Estimates, from a fitted model

# ML-estimated band gap [electron-volts]; ML-estimated volume per atom [Å³]; ML-estimated Debye temperature [K]
Cu₀.₆₂₈₇Ag₀.₀₀₆₄Ga₀.₆₂Ge₀.₃₇₅S₂ is 2.36, 19.77, 320
CePd₀.₆Pt₀.₄Bi is 0.25, 26.3, 200
BiSeCl is 1.52, 27.4, 150
RuS₁.₉₃Se₀.₀₂ is 1.37, 14.66, 550
Mn₀.₃Ni₀.₇PS₃ is 1.68, 19.52, 240
Gd₂AlCrO₆ is 3.92, 10.92, 540
Ba₂BSe₀.₁₂S₅.₈₈ is 2.74, 25.0, 220
K₃MoBrO₄ is 4.41, 21.4, 230
Ga₂SiBaSe₆ is 2.82, 26.1, 220
AgSb₀.₇₅As₀.₂₅S₂ is 1.77, 22.5, 170
GaV₄S₇.₅₂O₀.₄₈ is 0.31, 16.94, 400
Zn₀.₈Mg₀.₂Ga₂O₄ is 4.59, 10.49, 540
CeZnSnSe₄ is 1.38, 26.7, 200
Fe₀.₉Ge₀.₁S (Fm3̄m, no. 225) is 0.64, 15.88, 350
Sc₄HCl₇N₂ is 3.77, 20.3, 290
Cs₃.₈₄Na₀.₁₆PbSe₃ is 2.19, 42.3, 110
Na3IO5 (Cmcm) is 3.35, 13.48, 360
In₁.₉Ti₀.₁Se₃ is 1.67, 27.9, 180
Ca₂CdSeO₆ is 3.90, 12.73, 430
CsCl₀.₈Br₀.₂ is 7.61, 36.6, 160
LiBr₀.₇Cl₀.₃ (Fm3̄m, no. 225) is 7.58, 19.86, 290
Ba₃Zr₂Hg₃S₁₀ is 2.27, 26.0, 210
KAgSnS₃ is 2.21, 26.1, 190
Ag6SbAs5O17 is 2.62, 13.62, 260
H6SeC3.95Cs0.05S6 is 3.15, 15.66, 200
YCuTeO is 2.16, 18.44, 250
PtBr is 1.22, 23.4, 130
Cu₂V₀.₁Si₀.₉PbO₆ is 2.43, 12.66, 330
Cs₂CuCl₃Br is 1.94, 32.7, 130
Cu₂TeSe₄ is 0.92, 23.2, 200
I0.05F1.95Xe is 3.37, 22.0, 140
Na₂Mn₂Sn₃TeO₁₂ is 2.49, 11.98, 450